Formula & Method & Remark & Static relative permittivity ε$_{r}$ \\
\hline
amorphous Nb$_{0.69}$Bi$_{0.31}$O$_{x}$ & ML-r²SCAN & a learned potential made the glass & 27.2 \\
amorphous Al85Nb9Ba6 oxide & ML-r²SCAN & a learned potential made the glass & 10.0 \\